At the ML-DFT (r2SCAN) level, Cu7S [Fm-3m] shows an elastic constant (C12) of 127 GPa.

At the ML-DFT (r2SCAN) level, Y<sub>3</sub>B [P222<sub>1</sub>] shows an elastic constant (C12) of 31 GPa.

According to ML-r2SCAN+U, Ca<sub>2</sub>Sn<sub>2</sub>O<sub>7</sub> [P-1] has an elastic constant (C12) of 75 GPa.

At the ML-DFT (r2SCAN) level, Lu<sub>3</sub>LiO<sub>6</sub> [P-1] shows an elastic constant (C12) of 104 GPa.

According to ML-DFT (r2SCAN), LaFe<sub>2</sub>Mn<sub>3</sub> [Cmmm] has an elastic constant (C12) of 39 GPa.

According to ML-DFT (r2SCAN), Al<sub>7</sub>CdAs<sub>8</sub>O<sub>16</sub> [R-3m] has an elastic constant (C12) of 81 GPa.

At the ML-r2SCAN+rVV10 level, CsTlCu<sub>2</sub>Te<sub>4</sub> [R3] shows an elastic constant (C12) of 24 GPa.

According to ML-DFT (r2SCAN), Y<sub>2</sub>Zn<sub>4</sub>Ga<sub>2</sub>N [R3m] has an elastic constant (C12) of 58 GPa.